Machine-learning estimates, not calculations

When Cmcm ScGe2(021) on Pm-3m LaPd3(110) is calculated with estimated r²SCAN+rVV10, the ideal work of separation is 3 J/m2.
When Pm3̄m Ti₃InN (100)/Fm3̄m YPo (100) is calculated with estimated r²SCAN+rVV10, the ideal work of separation is 1.2 J/m2.
We ran estimated r²SCAN+rVV10 on P6₃/mmc copper(II) sulfide (0001)/I4₁/amd NbBO₄ (100) (remark: this method failed a lab check: work of separation) and found that its ideal work of separation is 0.6 J/m2.
We ran estimated r²SCAN+rVV10 on I4/mmm indium (101)/Fm3̄m Co₂MnGe (110) and found that its ideal work of separation is 2.1 J/m2.
We ran estimated r²SCAN+rVV10 on P6222 NbSi2(0001) on P-3m1 ZrS2(0001) (remark: this method failed a lab check: work of separation) and found that its ideal work of separation is 0.9 J/m2.
We ran estimated r²SCAN+rVV10 on F4̄3m NiMnSb (111)/R3c BBO (112̄0) (remark: this method failed a lab check: work of separation) and found that its ideal work of separation is 1.1 J/m2.
When Cmcm Pd₃Te₂ (110)/R3̄m KDyS₂ (0001) is calculated with estimated r²SCAN+rVV10 (remark: this method failed a lab check: work of separation), the ideal work of separation is 0.5 J/m2.
When F4̄3m aluminum phosphide (110)/F4̄3m gallium antimonide (110) is calculated with estimated r²SCAN+rVV10, the ideal work of separation is 0.7 J/m2.
When Fm3̄m lead selenide (100)/P6₃mc cadmium sulfide (112̄0) is calculated with estimated r²SCAN+rVV10, the ideal work of separation is 0.4 J/m2.
When I4/m Nb₅Se₄ (110)/Pm3̄m YZn (110) is calculated with estimated r²SCAN+rVV10, the ideal work of separation is 1.8 J/m2.
We ran estimated r²SCAN+rVV10 on P4₂/mnm magnesium antimonate (001)/P4₂/mnm iron(II) fluoride (001) and found that its ideal work of separation is 2.6 J/m2.
We ran estimated r²SCAN+rVV10 on P4/mbm yttrium tetraboride (001)/Pnma nickel monosilicide (001) and found that its ideal work of separation is 3 J/m2.
We ran estimated r²SCAN+rVV10 on P6₃/mmc molybdenum diselenide (0001)/P3̄m1 barium magnesium niobate (011̄1) and found that its ideal work of separation is 0.5 J/m2.
We ran estimated r²SCAN+rVV10 on Ti(0001) on ZrN(110) (rock salt structure) (remark: this method has passed no lab check, and failed one on pairs that react) and found that its ideal work of separation is 4.2 J/m2.
We ran estimated r²SCAN+rVV10 on Fm-3m Cu(100) on Fd-3m LaMg2(111) and found that its ideal work of separation is 2.4 J/m2.
When P6₃/mmc titanium (101̄1)/Pnnm osmium diantimonide (010) is calculated with estimated r²SCAN+rVV10 (remark: this method failed a lab check: work of separation), the ideal work of separation is 3.4 J/m2.
We ran estimated r²SCAN+rVV10 on Fm3̄m gold (110)/P6₃mc copper(I) iodide (101̄0) (remark: this method failed a lab check: work of separation) and found that its ideal work of separation is 1.1 J/m2.
We ran estimated r²SCAN+rVV10 on I4/m Nb₅Te₄ (100)/Cmcm Fe₃Al₂Si₄ (010) and found that its ideal work of separation is 2.2 J/m2.
When Pm3̄m TmAu (110)/R3̄m KDyS₂ (101̄4) is calculated with estimated r²SCAN+rVV10 (remark: this method failed a lab check: work of separation), the ideal work of separation is 1.3 J/m2.
We ran estimated r²SCAN+rVV10 on Pbcn dimolybdenum carbide (101)/I4₁/amd calcium chromate (100) (remark: this method failed a lab check: work of separation) and found that its ideal work of separation is 2.2 J/m2.
We ran estimated r²SCAN+rVV10 on Pm3̄m NbIr₃ (110)/F4̄3m Li₂AgSb (110) (remark: this method failed a lab check: work of separation) and found that its ideal work of separation is 3.2 J/m2.
We ran estimated r²SCAN+rVV10 on P6₃/mmc zirconium (0001)/Pm3̄m praseodymium hexaboride (111) and found that its ideal work of separation is 3.3 J/m2.
When Pm3̄m Ti₃InN (100)/Fm3̄m sodium iodide (100) is calculated with estimated r²SCAN+rVV10 (remark: this method failed a lab check: work of separation), the ideal work of separation is 0.4 J/m2.
We ran estimated r²SCAN+rVV10 on Fm-3m DyH2(111) on Fd-3m NdPt2(111) and found that its ideal work of separation is 2.2 J/m2.